Surrogate-model predictions for materials that may not exist (not calculations):

ML-r2SCAN+U run on K6O13 (I4/mmm) finished: Poisson's ratio ν = 0.30
ML-DFT-r2SCAN run on trigonal Ba2MgCoAg4Bi (P312) finished: Poisson's ratio ν = 0.33
ML-DFT-r2SCAN run on rhombohedral Pd6Cu2S (R-3m) finished: Poisson's ratio ν = 0.40
ML-DFT-r2SCAN run on orthorhombic Ba9Mn2Si13 (Pmna) finished: Poisson's ratio ν = 0.23
ML-DFT-r2SCAN run on tetragonal Sr2NiAu3Al4 (P-4m2) finished: Poisson's ratio ν = 0.35
ML-DFT-r2SCAN run on orthorhombic TaIrNi (Imm2) finished: Poisson's ratio ν = 0.36
ML-r2SCAN+rVV10 run on Ti2Se (P4/nmm) finished: Poisson's ratio ν = 0.23
ML-DFT-r2SCAN run on tetragonal Ca6W2N6H (P4/mmm) finished: Poisson's ratio ν = 0.25
ML-DFT-r2SCAN run on tetragonal Ti2Zn5Rh2W (P4/mmm) finished: Poisson's ratio ν = 0.33
ML-DFT-r2SCAN run on TiIr3OsPt2 (P63/mmc) finished: Poisson's ratio ν = 0.30
ML-DFT-r2SCAN run on orthorhombic La2Mg10In5Au10 (Imm2) finished: Poisson's ratio ν = 0.33
ML-DFT-r2SCAN run on Gd3Fe2Si3Ir10 (C2/m) finished: Poisson's ratio ν = 0.31
ML-DFT-r2SCAN run on orthorhombic CuSbSiS4 (Imma) finished: Poisson's ratio ν = 0.31
ML-DFT-r2SCAN run on hexagonal gallium phosphite (P6_3/m) finished: Poisson's ratio ν = 0.21
ML-DFT-r2SCAN run on Mg2OIr3 (Pbam) finished: Poisson's ratio ν = 0.30
ML-r2SCAN+U run on rhombohedral Y2CdNiO6 (R-3) finished: Poisson's ratio ν = 0.36